Learned estimates of DFT results for possibly hypothetical materials (not simulated directly).

Crystal	Space group	System	Method	Remark	Result
Sn2CdO4F2	#5	-	ML-DFT (r2SCAN)	-	formation energy -1.98 eV/atom
tetragonal Nb3Si2 (100)/tetragonal Ga2AsP (100) [zincblende (110)], fit 2	-	-	ML-r²SCAN+rVV10	this method failed a lab check	W_sep 2.47 J/m²
HgCa8Ge15O40	#1	Ca_Hg defect, at the allowed chemical potentials that minimize its formation energy	ML-r²SCAN with HSE06 band edges	further charges may be stable	formation energy for EF in the middle of the band gap 0.45 eV
HgMgSe (Hg content 37.5%)/InGaP (In content 93.75%) heterostructure, pseudomorphic on InP(001)	-	-	ML-HSE06 with spin–orbit coupling	this method failed a lab check	VBO (Hg0.375Mg0.625Se relative to In0.9375Ga0.0625P) -0.46 eV
IrGa3Sc5	#193	-	ML-DFT (r2SCAN)	-	formation energy -0.73 eV/atom
Zn0.0625Cd0.9375S0.75Se0.25/Al0.375Ga0.625As0.1875Sb0.8125 on InP(001)	-	-	ML-HSE06 with spin–orbit coupling	this method failed a lab check	CBO (Al0.375Ga0.625As0.1875Sb0.8125 relative to Zn0.0625Cd0.9375S0.75Se0.25) 0.98 eV
lanthanum aluminate	#167	Hf_La defect	ML-r²SCAN with HSE06 band edges	further charges may be stable	charge-state transition level (−1/0) referenced to the VBM 5.31 eV
RhAs/6H-SiC (0001) Schottky contact	-	-	ML-r²SCAN with HSE06 band edges	this method failed a lab check	φBn 1.12 eV
ML PbI2 supported on HfN (100)	-	-	ML-r²SCAN+rVV10	-	unrelaxed work of separation W_sep 1.74 J/m²
orthorhombic NdGaO3 (001) covered by orthorhombic SrN6 (011)	-	-	ML-r²SCAN+rVV10 with HSE06 band edges	4f levels left out	VBO (SrN6 relative to NdGaO3) 0.46 eV
TcCo2Zn	I4/mmm	-	ML-DFT (r2SCAN)	-	formation energy 0.12 eV/atom
Er2MnSb(211) surface	#131	-	ML-DFT (r2SCAN)	-	work function φ 3.35 eV